Values estimated by a neural network (not first-principles results)

Formula; Symmetry; Method; Hole mass [m_e]
Pb4BiFeTi4O15; Cmm2; ML-r2SCAN; 0.90
Ba2 Ge6 O12 Si1 Ti1; P-1; ML-r2SCAN; 2.44
C10H20Br2CdS4; I-4m2; ML-r2SCAN+rVV10; 7.5
H1 O5 S1 Sc1; P21/c; ML-r2SCAN; 5.8
Al3 Co2 F28 Mg2 V3; R-3; ML-r2SCAN+U; 40
F5 Li2 Pd1; C2/m; ML-r2SCAN; 3.3
Ca23 Hf4 Mn1 O32; Cmmm; ML-r2SCAN; 30.3
K2 Na2 O1 Te1; P4mm; ML-r2SCAN+rVV10; 1.79